{"compound": "Ba8Sr3Sc2PdRh2", "space_group": "P-62m, no. 189", "method": "ML-DFT (r2SCAN)", "estimated bandgap energy [eV]": 0.00}
{"compound": "Mg-Fe-Ir-Pd compound Mg6FeIr9Pd2", "space_group": "Amm2, no. 38", "method": "ML-DFT (r2SCAN)", "estimated bandgap energy [eV]": 0.00}